According to ML-r2SCAN+rVV10, the IrPS homobilayer (remark: this method failed a lab check) has a work of separation W_sep of 0.44 J m⁻².